Machine-learning estimates:

Crystal & Space group & System & Functional & Energy to exchange two nearby atoms [eV] \\
\hline
Ba$_{5}$Nb$_{4}$O$_{15}$ & P$\bar{3}$c1, no. 165 & (Nb_Ba + Ba_Nb) defect complex, charge: 0 & ML-r²SCAN & 4.23 \\
V6GaAl2 & P-1 & Ga and Al on each other's sites, charge: 0 & ML-r²SCAN & -0.02 \\
TiCo & Pm$\bar{3}$m, no. 221 & (Co_Ti + Ti_Co) defect complex, charge: 0 & ML-r²SCAN & 2.54 \\
Sr$_{5}$Ag$_{5}$Sn & P$\bar{6}$m2, no. 187 & (Ag_Sn + Sn_Ag) defect complex, charge: 0 & ML-r²SCAN & 0.56 \\
Ba2Au2Cr3 & C2/m & Cr and Au on each other's sites, charge: 0 & ML-r²SCAN & 1.30 \\
Mn3In & I4/mmm & In and Mn on each other's sites, charge: 0 & ML-r²SCAN & 0.48 \\
ZnSnO$_{3}$ & R$\bar{3}$, no. 148 & (Zn_O + O_Zn) defect complex, charge: 0 & ML-r²SCAN & 7.05 \\
Gd$_{3}$LaO$_{6}$ & R$\bar{3}$, no. 148 & (Gd_La + La_Gd) defect complex, charge: 0 & ML-r²SCAN & -0.04 \\
Mg2In2SiBiAs8Pd2 & P-1 & Si and In on each other's sites, charge: 0 & ML-r²SCAN & 0.55 \\
PoTeSe & P2$_{1}$/m, no. 11 & (Se_Po + Po_Se) defect complex, charge: 0 & ML-r²SCAN & 1.11 \\
Rb3Cd2SnF9 & P-3m1 & Cd and Rb on each other's sites, charge: 0 & ML-r²SCAN & 1.48 \\
ZnCr$_{2}$S$_{4}$ & Fd$\bar{3}$m, no. 227 & (Cr_Zn + Zn_Cr) defect complex, charge: 0 & ML-r²SCAN & 2.16 \\
Y3AuN & Cmcm & Au and N on each other's sites, charge: 0 & ML-r²SCAN & 2.02 \\
Na$_{8}$GeSb$_{4}$ & Fd$\bar{3}$m, no. 227 & (Na_Ge + Ge_Na) defect complex, charge: 0 & ML-r2SCAN+rVV10 & 1.77 \\
Co$_{7}$Pt & Fm$\bar{3}$m, no. 225 & (Co_Pt + Pt_Co) defect complex, charge: 0 & ML-r²SCAN & -0.02 \\
ZrTi$_{2}$S & Pnma, no. 62 & (Zr_S + S_Zr) defect complex, charge: 0 & ML-r2SCAN+rVV10 & 3.27 \\